These calculated values have been blurred a little, so none is exact.

For a system consisting of Al in place of Ga or In at the interface of In0.25Ga0.75N on GaN(0001) (2.85×10¹⁴ per cm²), the approximate DFT (r2SCAN) shift of the band offsets (In0.25Ga0.75N less GaN) is about 0.0 eV.
According to approximate DFT (r2SCAN), the shift of the band offsets (Al0.25Ga0.75N less GaN) for B_Al or B_Ga at the Al0.25Ga0.75N/GaN(0001) interface (2.85×10¹⁴ cm⁻²) equals about 0.0 eV.
For C_Ge or C_Si at the interface between Si and the Si0.75Ge0.25(001) substrate (1.66×10¹⁴ cm⁻²) (remark: the alloy is an ordered stand-in), approximate hybrid DFT (HSE06) gives the shift of the band offsets (Si less Si0.75Ge0.25) as 0.00 eV.
Note on substitutional Bi on the As site at the AlAs/GaAs(001) interface (1.56×10¹⁴ cm⁻²): shift of the band offsets (AlAs less GaAs) with approximate hybrid DFT (HSE06) is 0.0 eV.
Estimated shift of the band offsets (GaP less Si) for the GaP/Si(001) heterojunction with Ge replacing an interfacial Si atom (0.84×10¹⁴ cm⁻²) (approximate DFT (r2SCAN)): -0.01 eV.
Approximate hybrid DFT (HSE06) shift of the band offsets (Ge less Si) for a substitutional C impurity (Ge or Si site) at the Ge-on-Si(001) interface (1.69×10¹⁴ cm⁻²): 0.00 eV.
The shift of the band offsets (In0.5Al0.5As less InP) for B in place of Al or In at the interface of In0.5Al0.5As on InP(001) (0.72×10¹⁴ per cm²), according to approximate DFT (r2SCAN), is about 0.0 eV.
Within approximate DFT (r2SCAN), the shift of the band offsets (AlN less GaN) for substitutional Sb on the N site at the AlN/GaN(0001) interface (0.71×10¹⁴ cm⁻²) comes to -0.1 eV.
The approximate DFT (r2SCAN) prediction for the shift of the band offsets (Si less Si0.75Ge0.25) of interstitial oxygen at the interface of silicon grown on (001)-oriented Si0.75Ge0.25 (1.66×10¹⁴ cm⁻²) (remark: the alloy is an ordered stand-in; a nearly equal site gives another shift) is -0.05 eV.
We consider substitutional O on the As site at the In0.5Al0.5As/In0.5Ga0.5As(001) interface (1.44×10¹⁴ cm⁻²), for which the approximate hybrid DFT (HSE06) shift of the band offsets (In0.5Al0.5As less In0.5Ga0.5As) is about 0.0 eV.
For the shift of the band offsets (In0.5Al0.5As less In0.5Ga0.5As) of substitutional Bi on the As site at the In0.5Al0.5As/In0.5Ga0.5As(001) interface (0.72×10¹⁴ cm⁻²), approximate DFT (r2SCAN) yields about 0.00 eV.
We report the approximate DFT (r2SCAN) shift of the band offsets (AlAs less GaAs) for substitutional P on the As site at the AlAs/GaAs(001) interface (1.56×10¹⁴ cm⁻²) as about 0.0 eV.
Approximate DFT (r2SCAN) shift of the band offsets (In0.5Ga0.5P less GaAs) for B_Ga or B_In at the In0.5Ga0.5P/GaAs(001) interface (1.56×10¹⁴ cm⁻²): 0.00 eV.
With exchange and correlation described by approximate hybrid DFT (HSE06), the shift of the band offsets (Si0.5Ge0.5 less Si) for lead occupying Ge or Si lattice sites at the interface of Si0.5Ge0.5 on (111)-oriented silicon (1.95×10¹⁴ cm⁻²) (remark: the alloy is an ordered stand-in) is 0.0 eV.
